# Neural-network predictions for real and hypothetical materials (not first-principles results)

* Ca2Ta2O7(100) (Fd-3m)/FeSi(100) (P2_13): ML-r2SCAN+rVV10 with HSE06 band edges valence band discontinuity ΔEv (positive if higher in Ca2Ta2O7) -1.20 eV
* Fd-3m CoAl2O4(100) on Pnma LaYO3(100): ML-r2SCAN+rVV10 with HSE06 band edges valence band discontinuity ΔEv (positive if higher in CoAl2O4) 0.93 eV
* CaSe(100) (Fm-3m)/ZnTe(110) (F-43m): ML-r2SCAN+rVV10 with HSE06 band edges valence band discontinuity ΔEv (positive if higher in CaSe) -0.56 eV
* TiO2(101) (I4_1/amd)/BeTe(100) (F-43m): ML-r2SCAN+rVV10 with HSE06 band edges valence band discontinuity ΔEv (positive if higher in TiO2) -3.32 eV
* SrZrO3(001) (Pnma)/Ca4Bi2O(001) (I4/mmm): ML-r2SCAN+rVV10 with HSE06 band edges valence band discontinuity ΔEv (positive if higher in SrZrO3) -4.46 eV
* ZnIn2Se4(100) (I-4)/Ga2Se3(010) (Cc): ML-r2SCAN+rVV10 with HSE06 band edges valence band discontinuity ΔEv (positive if higher in ZnIn2Se4) -0.50 eV
* Pm-3m CsPbF3(110) on F-43m CdS(100): ML-r2SCAN+rVV10 with HSE06 band edges valence band discontinuity ΔEv (positive if higher in CsPbF3) 0.52 eV
* Na2Se(110) (Fm-3m)/SrMg2N2(0001) (P-3m1): ML-r2SCAN+rVV10 with HSE06 band edges valence band discontinuity ΔEv (positive if higher in Na2Se) -1.27 eV